Predictions of a model fitted to DFT (not simulated directly)

We ran ML-r2SCAN+rVV10 on Sr2ZnP2 in #36 and found that its m_e* is 0.3 mₑ.
We ran ML-r2SCAN+rVV10 on C10H6N2O4S in #2 and found that its m_e* is 6 mₑ.
We ran ML-r2SCAN+rVV10 on BaIn2Se4 in #125 and found that its m_e* is 0.3 mₑ.
When FrNa2PSe4 in #121 is calculated with ML-r2SCAN+rVV10, the m_e* is 0.6 mₑ.
We ran ML-r2SCAN+U+rVV10 on MgH10C8O12 in P-1 and found that its m_e* is 5 mₑ.
We ran ML-DFT (r2SCAN) on Ba8In4CuW3O24 in #139 and found that its m_e* is 7 mₑ.
We ran ML-DFT (r2SCAN) on RbAlF6 in #148 and found that its m_e* is 15 mₑ.
When Ca2InGaSe4S in C2 is calculated with ML-r2SCAN+rVV10, the m_e* is 0.4 mₑ.
We ran ML-r2SCAN+U on NaCo2SeO6 in #146 and found that its m_e* is 4 mₑ.
We ran ML-DFT (r2SCAN) on FeBa2S2F2 in #115 and found that its m_e* is 5 mₑ.
We ran ML-DFT (r2SCAN) on Ca5ZrSn4(BO3)10 in #2 and found that its m_e* is 0.8 mₑ.
When Ca4TiSnGeTe8 in #3 is calculated with ML-r2SCAN+rVV10, the m_e* is 2.0 mₑ.
When Cs3NbAu2O6 in #3 is calculated with ML-DFT (r2SCAN), the m_e* is 1.4 mₑ.
When Cs2BaH4 in Pnma is calculated with ML-DFT (r2SCAN), the m_e* is 0.9 mₑ.
When MgAl2Br8 in #39 is calculated with ML-r2SCAN+rVV10, the m_e* is 0.4 mₑ.
When La4BaOTe6 in #11 is calculated with ML-DFT (r2SCAN), the m_e* is 0.7 mₑ.